Machine-learning estimates, not calculations

crystal, functional, interface separation energy [J/m^2]
Im-3m K(111) on I4/mcm Ta2Ni(211), surrogate r2SCAN+rVV10, 1.13